Compound  Symmetry  System  Method  Remark  Result
Sc4SeS5  Cm  (010) surface  ML-r2SCAN  -  ionization energy 5.90 eV
Fe3Se4S2  #6  sulfur on the iron site (S_{Fe})  ML-r2SCAN+rVV10 with HSE06 band edges  further charges may be stable  transition level above valence band (0/-1) 1.09 eV
melt-quenched amorphous ZrLaON (22 at.% Zr, 15.3 at.% La, 54.6 at.% O and 8.2 at.% N)  -  -  ML-r2SCAN+rVV10  a learned potential made the glass  formation energy -3.43 eV/atom
Al4BiSb3  #160  -  ML-HSE06  -  predicted band gap 1.11 eV